Within ML-r²SCAN+rVV10, InNb3O9 in Cc is found to have an electron effective mass m* of 1.3 m0.
Within ML-DFT (r2SCAN), Cs2Sr3U3SnO19 in No. 164 is found to have an electron effective mass m* of 26 m0.
Within ML-r²SCAN+rVV10, Rb3MnBi2 in No. 72 is found to have an electron effective mass m* of 0.20 m0.
Within ML-r²SCAN+rVV10, KPrCdTe3 in No. 63 is found to have an electron effective mass m* of 0.6 m0.
Within ML-r²SCAN+rVV10, Fr2AgAuBr6 in No. 139 is found to have an electron effective mass m* of 0.3 m0.
Within ML-DFT (r2SCAN), K3Tl2InO6 in No. 2 is found to have an electron effective mass m* of 0.3 m0.
Within ML-DFT (r2SCAN), LiCa2YSe4 in No. 10 is found to have an electron effective mass m* of 0.4 m0.
Within ML-r²SCAN+rVV10, BaCaPrBiO6 in P-1 is found to have an electron effective mass m* of 0.8 m0.
Within ML-HSE06 with spin-orbit coupling where it matters, Ta2OTe4Cl10 in No. 2 is found to have an electron effective mass m* of 1.5 m0.
MnFeVO5 in No. 62 was studied in ML-r²SCAN+U, where its electron effective mass m* equals 10 m0.
Within ML-r²SCAN, without spin-orbit coupling, over all directions, Lu3Al5O12 in Ia-3d is found to have an electron effective mass m* of 0.8 m0.
Se5Br2Cl3O5F5 in P-1 was studied in ML-DFT (r2SCAN), where its electron effective mass m* equals 3 m0.